- orthorhombic TaHfAl in No. 38: ML-r2SCAN highest plasma frequency 2.22 eV
- hexagonal CuMoIr6C in No. 187: ML-r2SCAN highest plasma frequency 5.36 eV
- Mg5Pt2As in I4/mcm: ML-r2SCAN highest plasma frequency 4.18 eV
- orthorhombic Ba3Pd2Al9 in No. 71: ML-r2SCAN highest plasma frequency 3.51 eV
- orthorhombic YVCu11 in No. 44: ML-r2SCAN highest plasma frequency 3.39 eV
- TiV2C3 in P21/m: ML-r2SCAN highest plasma frequency 4.62 eV
- hexagonal Ti7Nb3Al3NiGe3 in No. 189: ML-r2SCAN highest plasma frequency 2.77 eV
- Cu2PdGa in P4/mmm: ML-r2SCAN highest plasma frequency 7.34 eV